Formula; Space group; System; Functional; τ_median of heat-conducting phonons [ps]
trigonal Nd2SiCl2; P-3m1; for T = 300 K; ML-r2SCAN+rVV10; 15